Source of all values: a machine-learned model estimating the named method's output, not calculations or measurements. Some random noise has been added.

The short answer is that the estimated HSE06 pair binding energy (neutral pair from neutral constituents, positive if bound) for a defect pair of a Zn atom occupying an Al lattice site and a vacancy on the As sublattice in zinc-blende AlAs is about 2.53 eV.
If you need the pairing energy for neutral pair from neutral constituents (positive means attraction) for Cu_i-Ru_Ge in zinc-blende Si0.5Ge0.5 (an ordered alloy), estimated HSE06 gives 1.9 eV.
Question: For the Ga(010)/MgF2(100) boundary decorated with 0.27 ML of H (remark: not checked against measurements), what is the relaxed film-substrate work of separation in estimated r2SCAN? Answer: about 0.1 J/m².
Applied to Al occupying one Si site at an interface site in the Pd2B (relaxed from COD 1511294)/Si(001) stack (remark: an idealized interface), estimated r2SCAN gives the best-site segregation energy (interface minus semiconductor interior) as about -1.65 eV.
Based on estimated HSE06, the pairing energy for neutral pair from neutral constituents (positive means attraction) for a Cu-for-Ti substitution neighboring Nb at an interstitial site (Cu_{Ti}–Nb_{i}) in tetragonal SrTiO3 (I4/mcm) is estimated at about 8.2 eV.
The estimated HSE06 result for the binding energy E_b for neutral pair from neutral constituents (isolated defects minus complex) of a nearest-neighbor Sb_Si–Mn_i pair in zinc-blende Si0.5Ge0.5 (chemically ordered alloy) is about -0.25 eV.
Applied to β-gallia-structured Ga2O3(100) coated with Rh(111), with 1.0e15 atoms/cm² of O at the boundary (remark: not checked against measurements), estimated r2SCAN gives the relaxed separation energy per unit area as about 0.0 J/m².
If you need the cumulative binding energy for the BBiV complex in diamond cubic Si (Fd-3m) (remark: all defects neutral), estimated HSE06 gives 2.62 eV.
